Values estimated by a neural network for real and hypothetical materials (not calculations):

When Ho and La on each other's sites in HoLaGe in P4/nmm (charge: 0) is calculated with ML-r²SCAN, the formation energy of a close antisite pair is 0.3 eV.